Properties predicted by machine learning for possibly hypothetical materials (not calculations):

| formula | symmetry | functional | direction-averaged coefficient of linear thermal expansion (CLTE) at 300 K [ppm/K] |
|---|---|---|---|
| RuB2 | Immm | ML-r²SCAN | 5 |